# Surrogate-model predictions for materials that may not exist

| Crystal | Symmetry | Functional | Result |
|---|---|---|---|
| lanthanum copper oxide La₃CuO₆ | #10 | ML-r²SCAN shifted to the HSE06 gap | photon energy at which the direct absorption coefficient reaches 10 μm⁻¹ 3.0 eV |
| sodium molybdenum indium fluoride Na₂MoIn₂F₈ | #12 | ML-r²SCAN+U and HSE06 | birefringence δ 0.21 |